In place of calculations or measurements, all entries below give a machine-learned model's estimate of what the named method would yield. Some random noise has been added.

We consider a defect pair in Y2O3 (Ia-3) with a vacancy left by a missing O atom next to Se occupying one O site, for which the ML-estimated HSE06 pairing energy (isolated neutral defects minus neutral pair, positive if bound) is 1.9 eV.
With ML-estimated HSE06, the pair binding strength (energy by which the neutral pair lies below its separate neutral constituents) for the 1NN complex of a single N vacancy with one Sn atom in place of a host B atom in cubic BN is about 5.9 eV.
Here the pair binding energy (neutral charge states, negative if unbound) for a pair of adjacent defects in hexagonal La2O3 comprising a single La vacancy and C occupying one La site is given by ML-estimated HSE06 as about 3.9 eV.
Property: binding energy (cost of moving the two defects far apart, all species neutral); system: an interstitial Ti atom and interstitial Ti on neighbouring sites in germanium; ML-estimated HSE06 value: 1.31 eV.
Note that the ML-estimated HSE06 binding energy (separated minus paired, all defects neutral) for Br on the Se sublattice adjacent to a single B adatom in monolayer MoSe2 is 2.6 eV.
What does ML-estimated r2SCAN give for the interfacial work of separation of the Mo(110)/berlinite-type AlPO4(10-12) stack with Al impurities at 8.9e14 cm⁻² between the layers (remark: not checked against measurements)? 1.1 J/m2.
The ML-estimated r2SCAN number for the segregation energy per dopant atom of a single Pt interstitial at the buried interface of YSi-covered SiGe(110) (remark: an idealized interface) is -2.3 eV.
For reference, the ML-estimated r2SCAN dopant segregation energy (positive if the dopant prefers the semiconductor interior to every interface site) for a single F interstitial at the AuZn/Si(110) interface (remark: an idealized interface) is -1.5 eV.
Entry for the Bi-on-C substitution and a single O atom replacing C in adjacent positions in the SiC (P63mc) lattice (remark: all defects neutral): ML-estimated HSE06 pair binding energy = 0.6 eV.
Q: What is the ML-estimated HSE06 binding energy (energy released when two neutral defects form a neutral pair) for the Br_O substitutional defect paired with the N_O substitutional defect at nearest-neighbour distance in wurtzite ZnO? A: 1.7 eV.
